MgSeTe (12.5% Te)/In<sub>0.8125</sub>Al<sub>0.0625</sub>Ga<sub>0.125</sub>As heterojunction on a (110) InP substrate by ML-HSE06+SOC (remark: this method failed a lab check) => conduction band step from MgSe<sub>0.875</sub>Te<sub>0.125</sub> to In<sub>0.8125</sub>Al<sub>0.0625</sub>Ga<sub>0.125</sub>As -1.04 eV
a-ZrO<sub>2</sub> with a Sb<sub>3</sub>Tc overlayer by ML-r2SCAN (remark: a learned potential made the glass) => W<sub>sep</sub> (unrelaxed) 0.22 J/m2
cubic ZrN(100)/cubic CdO(100) contact by ML-r2SCAN+rVV10 with HSE06 band edges (remark: this method failed a lab check) => Schottky barrier height for electrons -1.07 eV
amorphous Si0.9Zn0.1O1.9 on SiGe3 by ML-r2SCAN with hybrid band edges (remark: a learned potential made the glass; this method failed a lab check) => conduction band step from SiGe<sub>3</sub> to Si<sub>0.9</sub>Zn<sub>0.1</sub>O<sub>1.9</sub> 3.43 eV
Ca<sub>3</sub>La<sub>15</sub>Fe<sub>6</sub>O<sub>38</sub> in No. 119, (1 1 8) surface by ML-r2SCAN => E<sub>surf</sub> 1.01 J/m2
As<sub>10</sub>H<sub>24</sub>AlNS in No. 2 by ML-r2SCAN+rVV10 => predicted energy gap 2.94 eV
Li4CuO4 in I4/m by ML-r2SCAN => E<sub>f</sub> -1.51 eV/atom
SiC(110) [F-43m] on top of monoclinic SrNb<sub>2</sub>O<sub>6</sub>(010) by ML-r2SCAN+rVV10 (remark: this method failed a lab check) => separation work 1.92 J/m2
La2SnO5 in Cc by ML-r2SCAN => effective mass of electrons 0.57 m_0
a-Si-Sc-O-N (cation ratio Si:Sc = 73:27, N/(N+O) = 0.09) by ML-r2SCAN (remark: a learned potential made the glass) => formation energy E<sub>f</sub> -2.90 eV/atom
Cd<sub>4</sub>SeTe<sub>3</sub> in No. 60, tellurium on the cadmium site (Te<sub>Cd</sub>), in the growth that favours it most by ML-r2SCAN+rVV10 with HSE06 band edges (remark: further charges may be stable) => defect formation energy at mid-gap 1.43 eV
a-ZrO<sub>2</sub> with a BiW overlayer by ML-r2SCAN (remark: a learned potential made the glass) => W<sub>sep</sub> (unrelaxed) 0.22 J/m2